# Values estimated by a neural network for materials that may not exist (not simulated directly)

[ML-r2SCAN shifted to the HSE06 gap] Tl₂Ti₂O₇ [C2/m, monoclinic]: onset of direct absorption at 1 per μm = 3.59 eV
[ML-DFT (r2SCAN)] Mn₂Co₃Al₂ [I4/mmm, tetragonal]: states at Fermi level with spin-orbit coupling = 0.358 per eV per atom
[ML-DFT (r2SCAN)] TlHgGaF6 [P312]: gap slope with pressure = -159 meV/GPa
[ML-r2SCAN+rVV10] ScPbSe₃ [Cmc2₁, orthorhombic]: lowest plasma frequency = 0.98 eV